Task: estimate the ML-r2SCAN result for TaMnC [P3].
Answer: ρ_calc 11.5 g/cm3

Task: estimate the ML-r²SCAN+rVV10 shifted to the HSE06 gap result for BaAg2GeSeS3 [Cm].
Answer: direct-transition absorption onset at α = 10 × 10⁴ cm⁻¹ 3.34 eV

Q: What does ML-r2SCAN give for Ag3TaTe2Cl2 [Cmm2]?
A: The infrared intensity I_IR of the strongest IR-active phonon is 111 km/mol.

Q: What does ML-r²SCAN+rVV10 give for the interface between Al (111) and MoSi2 (110) (remark: this method failed a lab check)?
A: The work of adhesion (capped at twice the metal surface energy) is 2.09 J m-2.

Task: estimate the ML-r2SCAN result for Sr9La2Y6Fe3Rh4 [Pm].
Answer: T_lum (film thickness 10 nm) 36.1 %

Task: estimate the ML-r2SCAN result for CuRh2Se4 [Fd-3m].
Answer: v_t 1.99 km/s

Task: estimate the ML-r²SCAN+U result for MgCoCr4O8 [R3m].
Answer: estimated volume deformation potential of the minimum direct band gap -0.46 eV

Task: estimate the ML-r2SCAN result for zirconium(IV) pyrophosphate [P2_1/c] (at a temperature of 300 K).
Answer: thermal-conductivity-weighted median phonon lifetime 3.07 ps

Task: estimate the ML-r2SCAN result for ordered BaMg0.5Zn1.5Cu2 [I4/mmm].
Answer: maximum plasma frequency 4.74 eV

Task: estimate the ML-r2SCAN result for Sr2PdZn2P3 [P63/mmc].
Answer: stiffness matrix element C13 36 GPa

Task: estimate the ML-r2SCAN result for ScPd4 [Imma].
Answer: absorptive part ε_2 of the complex permittivity for 633 nm light 23.4

Task: estimate the ML-r2SCAN result for Pb12H10S4 [P-1].
Answer: bandgap (r2SCAN, SOC not included) 0.57 eV

Q: What does ML-r2SCAN give for La2ScTaB24 [P4/mmm]?
A: The absorptive part ε_2 of the complex permittivity for 633 nm light is 4.0.

Task: estimate the ML-r²SCAN shifted to the HSE06 gap result for Rb6ZnSi2O8 [P-1].
Answer: estimated onset–gap separation (E_onset − E_gap) 0.779 eV

Q: What does ML-r²SCAN+U give for SrCoSbO5 [C2/c]?
A: The Poisson's ratio is 0.308.

Task: estimate the ML-r²SCAN+rVV10 result for a trigonal La2O3 (0001)/orthorhombic AlTaO4 (010) stack.
Answer: potential step due to the interface dipole -1.11 eV

Task: estimate the ML-r²SCAN+rVV10 result for the interface between Sn (100) and TiN (110) (remark: this method failed a lab check).
Answer: wetting angle 0 degrees

Q: What does ML-r²SCAN shifted to the HSE06 gap + spin-orbit coupling give for BiP2F3 [P2_1/m]?
A: The estimated onset–gap separation (E_onset − E_gap) is 0.166 eV.

Task: estimate the ML-r²SCAN+rVV10 result for Cs3AlSe3 [P21/c] (at 300 K).
Answer: phonon frequency below which 50% of the heat is carried 19.0 1/cm

Task: estimate the ML-r2SCAN result for Hf3CrFe8 [R3m].
Answer: Fermi-level density of states g(E_F) in the presence of SOC 0.597 per eV per atom

Q: What does ML-r2SCAN give for Sr2ScGa3Sn4 [P-4m2]?
A: The reflectance dip wavelength is 529 nm.

Task: estimate the ML-r²SCAN shifted to the HSE06 gap result for hatchite (TlAgPbAs2S5).
Answer: estimated onset–gap separation (E_onset − E_gap) 0.196 eV

Task: estimate the ML-r²SCAN+rVV10 shifted to the HSE06 gap result for KSr2Cd2Sb3 [Pnma].
Answer: direct absorption coefficient at 589 nm 11.7 per μm

Q: What does ML-r2SCAN give for SrPt3As [P4mm]?
A: The imaginary part of the interband dielectric function at 1.25 eV is 29.0.